Machine-learning estimates for known or invented materials

We ran ML-r²SCAN on Rh$_{2}$ZnPt (No. 157) and found that its volume-specific absorption cross-section σ$_{abs}$/V of a small sphere in H₂O (700–1350 nm) is 2.38 μm²/μm³.
We ran ML-r²SCAN on Co$_{2}$AuGa (No. 216) and found that its volume-specific absorption cross-section σ$_{abs}$/V of a small sphere in H₂O (700–1350 nm) is 5.28 μm²/μm³.
When Sc$_{4}$PtPS$_{2}$ (No. 10) is calculated with ML-r²SCAN+rVV10, the volume-specific absorption cross-section σ$_{abs}$/V of a small sphere in H₂O (700–1350 nm) is 12.8 μm²/μm³.
We ran ML-r²SCAN on Au$_{8}$In$_{2}$Al$_{3}$ (No. 65) and found that its volume-specific absorption cross-section σ$_{abs}$/V of a small sphere in H₂O (700–1350 nm) is 2.09 μm²/μm³.
When TaTi$_{2}$Ru (No. 216) is calculated with ML-r²SCAN, the volume-specific absorption cross-section σ$_{abs}$/V of a small sphere in H₂O (700–1350 nm) is 4.16 μm²/μm³.
We ran ML-r²SCAN on Ba$_{4}$Sr$_{2}$In$_{10}$Ru$_{3}$ (No. 160) and found that its volume-specific absorption cross-section σ$_{abs}$/V of a small sphere in H₂O (700–1350 nm) is 5.71 μm²/μm³.
We ran ML-r²SCAN on Hf$_{3}$VS (No. 12) and found that its volume-specific absorption cross-section σ$_{abs}$/V of a small sphere in H₂O (700–1350 nm) is 4.65 μm²/μm³.
When Ca3Zn3Cr2Ge3Ir7 (P-1) is calculated with ML-r²SCAN, the volume-specific absorption cross-section σ$_{abs}$/V of a small sphere in H₂O (700–1350 nm) is 4.14 μm²/μm³.
When Ti$_{6}$PdGe$_{2}$ (No. 189) is calculated with ML-r²SCAN, the volume-specific absorption cross-section σ$_{abs}$/V of a small sphere in H₂O (700–1350 nm) is 4.22 μm²/μm³.
When YCdF$_{6}$ (No. 225) is calculated with ML-r²SCAN, the volume-specific absorption cross-section σ$_{abs}$/V of a small sphere in H₂O (700–1350 nm) is 13.6 μm²/μm³.
We ran ML-r²SCAN on Y$_{2}$RhPt$_{4}$B$_{4}$ (No. 69) and found that its volume-specific absorption cross-section σ$_{abs}$/V of a small sphere in H₂O (700–1350 nm) is 6.00 μm²/μm³.
We ran ML-r²SCAN on Ca$_{2}$Nb$_{2}$Sn (No. 43) and found that its volume-specific absorption cross-section σ$_{abs}$/V of a small sphere in H₂O (700–1350 nm) is 5.24 μm²/μm³.